Surrogate-model predictions

Task: estimate the ML-estimated r²SCAN+rVV10 result for P42/nmc HfO2 (001) deposited on P2/c MgWO4 (010).
Answer: work of separation W_sep 0.89 J/m^2

Q: What does ML-estimated r²SCAN+rVV10 give for Fm-3m Al(110) on Cmcm ScGe(001)?
A: The work of separation W_sep is 1.65 J/m^2.

Q: What does ML-estimated r²SCAN+rVV10 give for P4/mmm MnIr (110) deposited on P63/mmc Nb2GaC (0001)?
A: The work of separation W_sep is 5.25 J/m^2.

Q: What does ML-estimated r²SCAN+rVV10 give for Pm-3m MgAg (111) deposited on Fd-3m Ge (111) (remark: this method failed a lab check: work of separation)?
A: The work of separation W_sep is 1.8 J/m^2.

Task: estimate the ML-estimated r²SCAN+rVV10 result for R-3c LaCuO3 (01-12) deposited on Fm-3m Al (100).
Answer: work of separation W_sep 7.15 J/m^2

Task: estimate the ML-estimated r²SCAN+rVV10 result for P63/mmc Ru (10-11) deposited on Pm-3m PdCu3 (111).
Answer: work of separation W_sep 4.04 J/m^2

Task: estimate the ML-estimated r²SCAN+rVV10 result for Cmcm Fe3Al2Si4(010) on I4/mcm CuAl2(211).
Answer: work of separation W_sep 2.85 J/m^2

Q: What does ML-estimated r²SCAN+rVV10 give for P-3m1 TiTe2 (0001) deposited on Im-3m Mo (111)?
A: The work of separation W_sep is 1.86 J/m^2.

Task: estimate the ML-estimated r²SCAN+rVV10 result for R-3m LaCuO2 (01-12) deposited on I-4 ZnGa2Te4 (100).
Answer: work of separation W_sep 0.33 J/m^2

Task: estimate the ML-estimated r²SCAN+rVV10 result for Cr (110) on MoB (110) (remark: this method has passed no lab check, and failed one on pairs that react).
Answer: work of separation W_sep 3.89 J/m^2

Q: What does ML-estimated r²SCAN+rVV10 give for Ca (111) on MgGa2O4 (001) (remark: this method failed a lab check: a work of adhesion's change between two substrates)?
A: The work of separation W_sep is 1.48 J/m^2.

Task: estimate the ML-estimated r²SCAN+rVV10 result for R-3m Y2C (10-14) deposited on Im-3m Mo (110).
Answer: work of separation W_sep 2.86 J/m^2

Task: estimate the ML-estimated r²SCAN+rVV10 result for Pm-3m TbMg (100) deposited on P63/mmc Ta2GaC (0001).
Answer: work of separation W_sep 3.31 J/m^2

Q: What does ML-estimated r²SCAN+rVV10 give for W(110) on OsO2(110) (rutile structure) (remark: this method has passed no lab check, and failed one on pairs that react)?
A: The work of separation W_sep is 3.98 J/m^2.

Q: What does ML-estimated r²SCAN+rVV10 give for Ta (110) on La-ended La2SiO5 (010) (remark: this method failed a lab check: a work of adhesion's change between two substrates)?
A: The work of separation W_sep is 1.75 J/m^2.

Q: What does ML-estimated r²SCAN+rVV10 give for P21/m ZrS3(001) on R-3m B(11-20)?
A: The work of separation W_sep is 1.86 J/m^2.

Task: estimate the ML-estimated r²SCAN+rVV10 result for Ag (111) on KTaO3 (110) (remark: this method failed a lab check: a work of adhesion's change between two substrates).
Answer: work of separation W_sep 0.63 J/m^2

Task: estimate the ML-estimated r²SCAN+rVV10 result for Pd(001) on Ni2Si(101) (Co2Si structure) (remark: this method has passed no lab check, and failed one on pairs that react).
Answer: work of separation W_sep 4.15 J/m^2

Q: What does ML-estimated r²SCAN+rVV10 give for P-3m1 Ta2C(0001) on I4/mcm V5Si3(110)?
A: The work of separation W_sep is 4.93 J/m^2.

Task: estimate the ML-estimated r²SCAN+rVV10 result for Pm-3m ZrIr3 (111) deposited on Fm-3m Xe (111) (remark: this method failed a lab check: work of separation).
Answer: work of separation W_sep 0.32 J/m^2

Task: estimate the ML-estimated r²SCAN+rVV10 result for Im-3m K (110) deposited on Fm-3m Li2Se (111) (remark: this method failed a lab check: work of separation).
Answer: work of separation W_sep 0.29 J/m^2

Task: estimate the ML-estimated r²SCAN+rVV10 result for P213 PtAl(100) on P-3m1 ZrTe2(0001).
Answer: work of separation W_sep 0.86 J/m^2

Q: What does ML-estimated r²SCAN+rVV10 give for Pm-3m VIr3 (110) deposited on P42/mnm MgF2 (110) (remark: this method failed a lab check: work of separation)?
A: The work of separation W_sep is 0.81 J/m^2.

Q: What does ML-estimated r²SCAN+rVV10 give for P-421c Pd4Se (100) deposited on R-3c InF3 (01-12) (remark: this method failed a lab check: work of separation)?
A: The work of separation W_sep is 0.99 J/m^2.

Task: estimate the ML-estimated r²SCAN+rVV10 result for Pm-3m LuPd (110) deposited on Cmcm Hf3AlN (001).
Answer: work of separation W_sep 2.66 J/m^2

Q: What does ML-estimated r²SCAN+rVV10 give for Cmcm ZrTe5 (010) deposited on P63/mmc Ti2GaC (0001)?
A: The work of separation W_sep is 2.41 J/m^2.

Q: What does ML-estimated r²SCAN+rVV10 give for C2 Ni5Ge3(100) on Pm-3m HfRu(100)?
A: The work of separation W_sep is 4.86 J/m^2.

Q: What does ML-estimated r²SCAN+rVV10 give for Cmcm YGe3 (010) deposited on Pbcn Rh2S3 (100) (remark: this method failed a lab check: work of separation)?
A: The work of separation W_sep is 2.8 J/m^2.

Task: estimate the ML-estimated r²SCAN+rVV10 result for I-43d Y2C3 (110) deposited on Im-3 IrAs3 (110) (remark: this method failed a lab check: work of separation).
Answer: work of separation W_sep 3.12 J/m^2

Q: What does ML-estimated r²SCAN+rVV10 give for Cmcm ScSi (001) deposited on Im-3m K (110)?
A: The work of separation W_sep is 0.72 J/m^2.

Q: What does ML-estimated r²SCAN+rVV10 give for Immm Sr2PdO3 (001) deposited on Fm-3m HfO2 (111)?
A: The work of separation W_sep is 0.65 J/m^2.

Task: estimate the ML-estimated r²SCAN+rVV10 result for I4/m Zr5Te4 (100) deposited on Fm-3m NiSi2 (110).
Answer: work of separation W_sep 1.16 J/m^2